Rough figures, taken from calculations and perturbed at random

We ran approximate HSE06 on the Al_Si-Ga_Si complex in alpha-quartz SiO2 in P3221 and found that its transition level above valence band (0/-1) is 1.04 eV.
We ran approximate HSE06 on a complex of a C_O substitution and fluorine replacing an oxygen atom in beta-Ga2O3 in C2/m (remark: the host may rearrange around C_O–F_O(+3)) and found that its charge transition level (+3/+1) below the conduction band minimum is 2.01 eV.
We ran approximate HSE06 on the Sc_Hf-Sr_Hf complex in polar orthorhombic HfO2 and found that its -1/-3 thermodynamic level below the CBM is 4.23 eV.
We ran approximate HSE06 on a nearest-neighbor pair of scandium replacing a gallium atom and an oxygen atom occupying a nitrogen site in wurtzite GaN in P63mc and found that its equilibrium binding energy at mid-gap is 0.55 eV.
We ran approximate HSE06 on Sb at a site normally held by Ge as a nearest neighbour of the V_Ge defect in rutile GeO2 in P42/mnm and found that its -2/-3 level relative to the VBM is 2.11 eV.
We ran approximate HSE06 on carbon on the aluminum site next to substitutional silicon on the aluminum sublattice in α-Al2O3 in R-3c (remark: C_Al–Si_Al(-3) has rearranged away from the named sites; the host may rearrange around C_Al–Si_Al(-3); the host may rearrange around C_Al(-3)) and found that its binding energy (positive if they attract) (C_Al(-3) + Si_Al(0) → C_Al–Si_Al(-3)) is 3.78 eV.
When one Cd atom in place of a host In atom directly beside H at an interstitial site in cubic InP in F-43m is calculated with approximate HSE06, the binding energy for all-neutral constituents is 2.4 eV.
When Sr on Hf's site next to W on Hf's site in Hf0.5Zr0.5O2 in hafnia's polar orthorhombic form, with Hf and Zr in alternate (001) planes is calculated with approximate HSE06 (remark: the host may rearrange around Sr_Hf–W_Hf(+3); the host may rearrange around Sr_Hf–W_Hf(+2)), the +3/+2 thermodynamic level (from VBM) is 0.96 eV.
When the oxygen vacancy in rhombohedral LaAlO3 is calculated with approximate HSE06, the transition level below conduction band (+1/0) is 1.63 eV.
We ran approximate HSE06 on Si on C's site next to Si on C's site in 4H-SiC and found that its binding energy, neutral complex from neutral partners is 0.11 eV.
We ran approximate r2SCAN on interstitial Hf carrying total charge +2 in GaAs in F-43m (zinc-blende, unpaired electrons: 2) (remark: The search reached its limit of time before it had tried every likely hop, so a lower path is likelier than usual; If the spin changes on the way, to 0 unpaired electrons, the barrier in r2SCAN could be as low as 0.98 eV; If the spin changes on the way, to 0 unpaired electrons, the barrier in HSE06 could be as low as 1.01 eV) and found that its energy barrier for diffusion (excluding formation) (in all three dimensions) is 1.33 eV.
When substitutional Ti on the Si site paired with one C atom in place of a host N atom at nearest-neighbour distance in β-Si3N4 is calculated with approximate HSE06, the +1/0 level below the conduction band minimum is 5.04 eV.